Estimated by a model fitted to DFT

| crystal | functional | remark | W_sep [J/m^2] |
|---|---|---|---|
| Cc Cu2SiS3(010) on Pca21 HfO2(110) | ML-predicted r²SCAN+rVV10 | - | 1.8 |
| HfB12(100) (Fm-3m)/LaTe(100) (Fm-3m) interface | ML-predicted r²SCAN+rVV10 | - | 2 |
| I4/mcm Ba3SiO5(110) on P3121 GeO2(10-10) | ML-predicted r²SCAN+rVV10 | - | 3.32 |
| Re(0001)/Na2O(110) | ML-predicted r²SCAN+rVV10 | this method failed a lab check: a work of adhesion's change between two substrates | 1.23 |
| P63/mmc Ti(0001) on Fm-3m La(100) | ML-predicted r²SCAN+rVV10 | - | 2.68 |
| Mo5Si3(101) (I4/mcm)/MoO2(010) (P2_1/c) interface | ML-predicted r²SCAN+rVV10 | - | 2.37 |
| XeIF7(001) (I4/m)/Na2S5(011) (Pnma) interface | ML-predicted r²SCAN+rVV10 | - | 0.39 |
| CdCN2(11-20) (R-3m)/Bi2GeO5(100) (Cmc2_1) interface | ML-predicted r²SCAN+rVV10 | - | 1.16 |
| I41/amd TiO2(112) on Pnma LaCrO3(001) | ML-predicted r²SCAN+rVV10 | - | 1.51 |
| KTaO3(110) (Pm-3m)/FeP2(010) (Pnnm) interface | ML-predicted r²SCAN+rVV10 | - | 0.88 |
| Zr3Al3C5(0001) (P6_3/mmc)/La2O3(0001) (P-3m1) interface | ML-predicted r²SCAN+rVV10 | this method failed a lab check: work of separation | 1.58 |
| Tm(10-10) (P6_3/mmc)/Ti(0001) (P6_3/mmc) interface | ML-predicted r²SCAN+rVV10 | - | 3.01 |
| P4/mmm BaNb7O9(001) on Pnma ThS2(100) | ML-predicted r²SCAN+rVV10 | this method failed a lab check: work of separation | 1.05 |
| NiAs(10-11) (P6_3/mmc)/NbB2(0001) (P6/mmm) interface | ML-predicted r²SCAN+rVV10 | - | 4.3 |
| GeTe(100) (Fm-3m)/AlO2H(100) (Pnma) interface | ML-predicted r²SCAN+rVV10 | - | 0.32 |
| Fm-3m Cu(111) on Pnnm RuSb2(010) | ML-predicted r²SCAN+rVV10 | this method failed a lab check: work of separation | 1.94 |
| Ca(001)/Zr-terminated CaZrO3(010) | ML-predicted r²SCAN+rVV10 | this method failed a lab check: a work of adhesion's change between two substrates | 1.22 |
| LaMg3(111) (Fm-3m)/TbHg(111) (Pm-3m) interface | ML-predicted r²SCAN+rVV10 | - | 2.56 |
| TaGe2(0001) (P6_222)/InP(111)B (F-43m) interface | ML-predicted r²SCAN+rVV10 | this method failed a lab check: work of separation | 1.82 |
| ZnGeAs2(110) (I-42d)/BeF2(10-11) (P3_121) interface | ML-predicted r²SCAN+rVV10 | - | 0.38 |
| LaCd(110) (Pm-3m)/Ta(100) (Im-3m) interface | ML-predicted r²SCAN+rVV10 | - | 2.76 |
| Zn(0001) on NaTaO3(010) (orthorhombic perovskite structure) | ML-predicted r²SCAN+rVV10 | this method failed a lab check: a work of adhesion's change between two substrates | 0.53 |
| LiPd(10-11) (P-6m2)/Cu6Sn5(001) (C2/c) interface | ML-predicted r²SCAN+rVV10 | - | 2.22 |
| Al(111)/LaGaO3(100) | ML-predicted r²SCAN+rVV10 | this method failed a lab check: a work of adhesion's change between two substrates | 1.36 |